# Surrogate-model predictions for known or invented materials (not simulated directly)

crystal	symmetry	method	remark	highest optical phonon frequency at Γ [1/cm]
HfTaO4	Pcca	ML-r2SCANh	without LO-TO splitting	816
MgHgCoF6	Fmmm	ML-r2SCAN+U	without LO-TO splitting	506
LaGaWO6	Pna21	ML-B3LYP	without LO-TO splitting	889
Na5Ag3Ti4O12	C2/m	ML-HSE06	without LO-TO splitting	759
Ca3MoO6	P21/c	ML-r²SCAN	without LO-TO splitting	782
Ba3PdAg	Cmcm	ML-r²SCAN	without LO-TO splitting	116
Zn3InAlO6	R3m	ML-r²SCAN	without LO-TO splitting	697
YScSi2	Amm2	ML-r²SCAN	without LO-TO splitting	383
Mg3AlPC3N6	C2/c	ML-r²SCAN	without LO-TO splitting	2191
GaSnSeN	Pca21	ML-r2SCAN+rVV10	without LO-TO splitting	602
LiTb2RuO6	P21/c	ML-r2SCAN+rVV10	without LO-TO splitting	699
GdCoAl5	Cmcm	ML-r²SCAN	without LO-TO splitting	389
Y2Ti4O11	C2/c	ML-r2SCANh	without LO-TO splitting	838
KNaZrP2	Aem2	ML-r²SCAN	without LO-TO splitting	381
RbTbO2	R-3m	ML-r2SCANh	without LO-TO splitting	478
MgNb2O2F8	C2/m	ML-r2SCAN+rVV10	without LO-TO splitting	970
NaLiOsCl6	P-31c	ML-r²SCAN	without LO-TO splitting	369
V(SbF3)2(SbF6)2	P21/c	ML-r2SCAN+U+rVV10	without LO-TO splitting	694
olivine LiMgAsO4	-	ML-r²SCAN	without LO-TO splitting	904
PbLu2S4	Pnma	ML-r2SCAN+rVV10	without LO-TO splitting	341
BaZr(AlO3)2	P21/m	ML-r²SCAN	without LO-TO splitting	830
Sr3Ga3TaGe2O14	P321	ML-HSE06	without LO-TO splitting	868
LaBeSi	P4/nmm	ML-r²SCAN	without LO-TO splitting	503
Rb4Na2Gd3Y2LuS12	R-3m	ML-r²SCAN	without LO-TO splitting	306